- Zr0.82Si0.06P0.12 glass: ML-DFT (r2SCAN) (remark: a learned potential made the glass; the modulus is about 15% above a fully relaxed glass's) elastic modulus (E) 97 GPa
- amorphous Ge0.04As0.3Te0.66: ML-r2SCAN+rVV10 (remark: a learned potential made the glass) elastic modulus (E) 19.2 GPa
- amorphous Mg69La23Si8 oxide: ML-r2SCAN+rVV10 (remark: a learned potential made the glass) elastic modulus (E) 104 GPa
- amorphous Si0.96Zr0.04O2: ML-r2SCAN+rVV10 (remark: a learned potential made the glass) elastic modulus (E) 67 GPa
- amorphous Ge0.08Sb0.29P0.55Se0.08: ML-r2SCAN+rVV10 (remark: a learned potential made the glass) elastic modulus (E) 34.8 GPa
- amorphous Hf0.64W0.36O2.36: ML-r2SCAN+rVV10 (remark: a learned potential made the glass) elastic modulus (E) 84 GPa
- amorphous Hf0.69Si0.26Ti0.05O2: ML-r2SCAN+rVV10 (remark: a learned potential made the glass) elastic modulus (E) 118 GPa
- amorphous Si54Ti46 at 2.618 g/cm³: ML-r2SCAN+rVV10 (remark: a learned potential made the glass) elastic modulus (E) 164 GPa